Task: estimate the ML-r²SCAN result for PdHg₄ (R3̄m, No. 166).
Answer: Re εr at 633 nm wavelength -7.5

Q: What does ML-r²SCAN give for Ca₄Rh₅Ru (P4/mmm, No. 123)?
A: The Re εr at 633 nm wavelength is -9.1.

Q: What does ML-r²SCAN give for La₃Ag₂In₇ (R3̄m, No. 166)?
A: The Re εr at 633 nm wavelength is -3.9.

Task: estimate the ML-r²SCAN result for WSn₃ (Fm3̄m, No. 225).
Answer: Re εr at 633 nm wavelength 7.9

Task: estimate the ML-r²SCAN result for MnPtZn2 (Fm-3m).
Answer: Re εr at 633 nm wavelength -4.8

Task: estimate the ML-r²SCAN result for Ca2TiAl2Zn2Ga3 (Pmmm).
Answer: Re εr at 633 nm wavelength 2.9

Task: estimate the ML-r²SCAN result for VAgGa (P4/nmm, No. 129).
Answer: Re εr at 633 nm wavelength 6.1

Q: What does ML-r²SCAN give for In₄Co₂CuIr₂ (Imm2, No. 44)?
A: The Re εr at 633 nm wavelength is -2.3.